{"compound": "Ca₃TeO₆ (calcium orthotellurate)", "space_group": "R3, rhombohedral", "system": "at 300 K", "method": "ML-DFT-r2SCAN", "median lifetime (heat carriers) [ps]": 11.1}
{"compound": "amorphous Ge₂₇Se₄₇Te₂₆", "method": "ML-r2SCAN+rVV10", "remark": "a learned potential made the glass", "mean bond length [Å]": 2.474}
{"compound": "intermetallic YPd₂", "space_group": "Pnma, orthorhombic", "method": "ML-DFT-r2SCAN", "reflectance (450 nm) [%]": 46.5}
{"compound": "intermetallic Zr₄PdZn", "space_group": "P4/mmm, tetragonal", "method": "ML-DFT-r2SCAN", "magnetic moment [μB per atom]": 0.001}
{"compound": "Ta2Nb3In", "space_group": "Cmmm", "method": "ML-DFT-r2SCAN", "universal anisotropy index": 0.37}
{"compound": "Mg2CdO3", "space_group": "I4/mmm", "system": "at 300 K", "method": "ML-r2SCAN+rVV10", "median free path (heat carriers) [nm]": 43}
{"compound": "intermetallic MgPd₂", "space_group": "I4/mmm, tetragonal", "method": "ML-DFT-r2SCAN", "bulk over shear modulus": 2.70}
{"compound": "intermetallic Ga₂Co₃PtAu₂", "space_group": "R3̄m, rhombohedral", "method": "ML-DFT-r2SCAN", "sunlight absorbed by an opaque piece [%]": 38.5}
{"compound": "Cu₂NiAlSe₄ (copper nickel aluminum selenide)", "space_group": "I4̄, tetragonal", "method": "ML-DFT-r2SCAN", "largest thickness coupling k2 [%]": 0.31}
{"compound": "Ni3Ag", "space_group": "Pmmn", "method": "ML-DFT-r2SCAN", "states at the Fermi level [per eV per atom]": 0.99}
{"compound": "Ni3AuSi6", "space_group": "R-3m", "system": "neutral Au vacancy, Au-rich", "method": "ML-DFT-r2SCAN", "change of net moment [μB]": 0.00}
{"compound": "PuAl2Fe2CoSi", "space_group": "P3", "method": "ML-DFT-r2SCAN", "magnetisation [T]": 0.249}